Machine-learning estimates, not calculations

Crystal, Method, Work of separation [J m-2]
cubic LaSn3 (100)/cubic Mo3Ge (110) stack, ML-predicted r²SCAN+rVV10, 3.6